Surrogate-model predictions

ML-HSE06 gives the Ba_B–Ga_B center in h-BN [P63/mmc, no. 194] an E_bind (> 0 is attractive) for Ba_B[+1] + Ga_B[0] + h⁺ ⇌ (Ba_B-Ga_B)[+2] of 0.96 eV.
surrogate HSE06 predicts that a vacancy of P next to interstitial vanadium (V, which isn't a vacancy) in zinc-blende GaP [F-43m] has an E_bind (> 0 is attractive) for neutral pair from neutral constituents of 2.8 eV.